# A fitted model's guesses (not simulated directly)

non-crystalline gallium-silicon-sulfur (7 at.% Ga, 12 at.% Si and 81 at.% S)
functional: an ML model of a learned potential
density: 1.99 g/cc